At the ML-r2SCAN meta-GGA level, tetragonal Zr9Se11 (I4/m, tetragonal) shows an energy of formation of -1.48 eV/atom.
At the ML-r2SCAN meta-GGA level, LaU4O4Se5 (I4/mmm) shows an energy of formation of -2.73 eV/atom.
At the ML-r2SCAN meta-GGA level, hexagonal SrInCd4 (P6/mmm, hexagonal) shows an energy of formation of -0.25 eV/atom.
According to ML-r2SCAN meta-GGA, Ni2Th7O12 (P-3m1) has an energy of formation of -3.49 eV/atom.